Rough figures, taken from calculations and perturbed at random

Q: What does approximate HSE06 give for strontium substituting for hafnium next to tungsten in place of one hafnium atom in monoclinic HfO2?
A: The fixed-charge binding energy for Sr_Hf(-2) + W_Hf(0) → Sr_Hf–W_Hf(-2) is 0.44 eV.

Q: What does approximate HSE06 give for a complex of antimony at a silicon site and an O_i interstitial in zinc-blende SiGe in F-43m (an ordered alloy)?
A: The complex binding energy, Sb_Si(+1) + O_i(0) + 2 e⁻ → Sb_Si–O_i(-1) is -0.02 eV.

Q: What does approximate HSE06 give for the 1NN complex of the H interstitial with H at an interstitial site in θ-Al2O3?
A: The binding energy (positive if they attract) (H_i(-1) + H_i(-1) → H_i–H_i(-2)) is -0.23 eV.

Q: What does approximate HSE06 give for sulfur at an oxygen site beside nitrogen in place of one oxygen atom in beta-Ga2O3 in C2/m?
A: The complex binding energy, N_O(-1) + S_O(0) → N_O–S_O(-1) is -0.36 eV.

Task: estimate the approximate HSE06 result for the 1NN complex of one N atom in place of a host Si atom with Ga substituting for Si in diamond cubic Si in Fd-3m.
Answer: charge-conserving binding energy for Ga_Si(-1) + N_Si(+1) → Ga_Si–N_Si(0) 1.29 eV

Q: What does approximate HSE06 give for Sc on Hf's site next to a vacancy of O in Hf0.5Zr0.5O2 in hafnia's polar orthorhombic form, with Hf and Zr in alternate (001) planes?
A: The complex binding energy for total charge -3 is -0.12 eV.

Task: estimate the approximate HSE06 result for Zr on the Al sublattice immediately neighbouring one Mg atom in place of a host Al atom in wurtzite AlN.
Answer: binding energy (positive if they attract) (Mg_Al(-1) + Zr_Al(0) → Mg_Al–Zr_Al(-1)) 0.24 eV

Q: What does approximate HSE06 give for the Al-on-Zr substitution with Y at a site normally held by Zr as its nearest neighbour in monoclinic ZrO2 in P21/c?
A: The binding energy (positive if they attract) (Al_Zr(-1) + Y_Zr(-1) → Al_Zr–Y_Zr(-2)) is 0.13 eV.

Task: estimate the approximate HSE06 result for N on O's site next to a vacancy of In in InGaZnO4 in P2/m (an ordered alloy) (remark: the host may rearrange around v_In(0)).
Answer: binding energy (positive if they attract) (N_O(+1) + v_In(0) → N_O–v_In(+1)) 5.11 eV

Q: What does approximate HSE06 give for a complex of Sn at an In site and a Zn atom occupying an In site in zinc-blende InP in F-43m?
A: The equilibrium binding energy at the valence band's top is 0.53 eV.

Task: estimate the approximate HSE06 result for a complex of substitutional C on the B site and one C atom in place of a host B atom at nearest-neighbour separation in BN in F-43m.
Answer: binding energy for E_F pinned at mid-gap -0.59 eV

Q: What does approximate HSE06 give for a S atom occupying an O site next to a Cu interstitial in α-quartz SiO2?
A: The binding energy (positive if they attract) (Fermi level at mid-gap) is 0.61 eV.

Q: What does approximate HSE06 give for the nearest-neighbour pair of In at a site normally held by Ga and substitutional Ge on the Ga site in hexagonal GaN?
A: The binding energy (positive if they attract) (Ge_Ga(+1) + In_Ga(0) → Ge_Ga–In_Ga(+1)) is -0.44 eV.

Q: What does approximate HSE06 give for F at an O site next to substitutional Zr on the Y sublattice in cubic Y2O3 in Ia-3?
A: The binding energy (positive if they attract) (between neutral defects) is 0.61 eV.

Task: estimate the approximate HSE06 result for the Nb_W-V_W complex in bulk 2H-WS2.
Answer: charge-conserving binding energy for Nb_W(-1) + v_W(-1) → Nb_W–v_W(-2) -0.18 eV

Task: estimate the approximate HSE06 result for Be occupying one Si site adjacent to Be on the Si sublattice in 4H-SiC (remark: Be_Si–Be_Si can rearrange into a lower defect).
Answer: binding energy of the pair in charge state -3 -0.29 eV

Task: estimate the approximate HSE06 result for the nearest-neighbour configuration of an extra H atom between lattice sites and substitutional Sn on the C site in cubic diamond (C).
Answer: binding energy, neutral complex from neutral partners -0.45 eV

Q: What does approximate HSE06 give for a complex of a vacant gallium site and an extra, interstitial hydrogen atom in zinc-blende GaAs (remark: v_Ga–H_i can rearrange into a lower defect; v_Ga can rearrange into a lower defect)?
A: The binding energy for v_Ga(-2) + H_i(+1) → v_Ga–H_i(-1) is 1.85 eV.

Task: estimate the approximate HSE06 result for Mg on In's site next to N on O's site in bixbyite In2O3.
Answer: complex binding energy, Mg_In(-1) + N_O(+2) → Mg_In–N_O(+1) 1.55 eV

Q: What does approximate HSE06 give for Cu on Zn's site next to a vacancy of Zn in wurtzite ZnO?
A: The binding energy with the Fermi level at the conduction band's bottom is 0.02 eV.

Task: estimate the approximate HSE06 result for F occupying one O site immediately neighbouring the Si vacancy in sinoite (Si2N2O) (remark: the host may rearrange around F_O–v_Si(+1); v_Si can rearrange into a lower defect).
Answer: binding energy (positive if they attract) (F_O(+1) + v_Si(0) → F_O–v_Si(+1)) 3.44 eV

Q: What does approximate HSE06 give for F occupying one O site with a single Sc atom replacing Mg as its nearest neighbour in rock-salt MgO?
A: The binding energy (positive if they attract) (between neutral defects) is -0.12 eV.